# A fitted model's guesses

We ran ML-DFT-r2SCAN on the TiCr2/H-terminated diamond(111) metal-semiconductor junction and found that its interface energy is 1.6 J/m². We ran ML-DFT-r2SCAN on the TaNi2Ga/AlN(0001) metal-semiconductor junction and found that its interface energy is 2.2 J/m². When the Nb3Ir/GaN(000-1) metal-semiconductor junction is calculated with ML-DFT-r2SCAN, the interface energy is 1.1 J/m². When the Pt2Ga3/Ge(100) metal-semiconductor junction is calculated with ML-DFT-r2SCAN, the interface energy is 0.8 J/m². We ran ML-DFT-r2SCAN on the CoSi/GaN(10-10) metal-semiconductor junction and found that its interface energy is 2.1 J/m². We ran ML-DFT-r2SCAN on the V3Sn/AlSb(001) metal-semiconductor junction and found that its interface energy is 1.0 J/m². When the ZrSi2/Ge(100) metal-semiconductor junction is calculated with ML-DFT-r2SCAN, the interface energy is 0.5 J/m². We ran ML-DFT-r2SCAN on Zr5Ge3 on Si(110), with segregated Ga and found that its interface energy is 0.5 J/m². When ZrMo2 on O-terminated diamond(111) is calculated with ML-DFT-r2SCAN, the interface energy is -4.9 J/m². When the LaOs2/ZnTe(001) metal-semiconductor junction is calculated with ML-DFT-r2SCAN, the interface energy is -0.9 J/m². When the MgRh/CdSe(0001) metal-semiconductor junction is calculated with ML-DFT-r2SCAN, the interface energy is -0.1 J/m². When the Ni2Ge/GaN(0001) metal-semiconductor junction is calculated with ML-DFT-r2SCAN, the interface energy is 1.7 J/m². When the VSi2/GaN(000-1) metal-semiconductor junction is calculated with ML-DFT-r2SCAN, the interface energy is 1.9 J/m². When the TiCu2Al/4H-SiC(000-1) metal-semiconductor junction is calculated with ML-DFT-r2SCAN, the interface energy is 1.9 J/m². We ran ML-DFT-r2SCAN on the YGa2/3C-SiC(110) metal-semiconductor junction and found that its interface energy is 2.1 J/m². We ran ML-DFT-r2SCAN on the VSi2/CdSe(0001) metal-semiconductor junction and found that its interface energy is 1.5 J/m². When the Be4B/GaN(000-1) metal-semiconductor junction is calculated with ML-DFT-r2SCAN, the interface energy is -0.2 J/m². When Nb3Sb on diamond(001) is calculated with ML-DFT-r2SCAN, the interface energy is 3.9 J/m². When the Lu/AlN(000-1) metal-semiconductor junction is calculated with ML-DFT-r2SCAN, the interface energy is 0.0 J/m². We ran ML-DFT-r2SCAN on the WN/SiGe(110) metal-semiconductor junction and found that its interface energy is -1.2 J/m². We ran ML-DFT-r2SCAN on the TiAl3/AlGaSb2(001) metal-semiconductor junction and found that its interface energy is 1.1 J/m². When the BaGe/Si(100) metal-semiconductor junction is calculated with ML-DFT-r2SCAN, the interface energy is 0.4 J/m². When the Gd5Si3/InAlP2(001) metal-semiconductor junction is calculated with ML-DFT-r2SCAN, the interface energy is -1.1 J/m². We ran ML-DFT-r2SCAN on the CoSn2/c-BN(001) metal-semiconductor junction and found that its interface energy is 4.6 J/m². We ran ML-DFT-r2SCAN on the Ta3Sn/ZnO(0001) metal-semiconductor junction and found that its interface energy is -1.9 J/m². When the Yb3Ge5/diamond(111) metal-semiconductor junction is calculated with ML-DFT-r2SCAN, the interface energy is 3.5 J/m². When ScCo on Si(001) is calculated with ML-DFT-r2SCAN, the interface energy is -0.1 J/m². When the LaIr5/AlN(0001) metal-semiconductor junction is calculated with ML-DFT-r2SCAN, the interface energy is 1.1 J/m². We ran ML-DFT-r2SCAN on the CoSi/AlGaSb2(110) metal-semiconductor junction and found that its interface energy is 1.5 J/m². We ran ML-DFT-r2SCAN on the HfGe/ZnSe(001) metal-semiconductor junction and found that its interface energy is 0.2 J/m². When V on O-terminated diamond(001) is calculated with ML-DFT-r2SCAN, the interface energy is -5.3 J/m². We ran ML-DFT-r2SCAN on the ScAu/CdTe(001) metal-semiconductor junction and found that its interface energy is 0.0 J/m².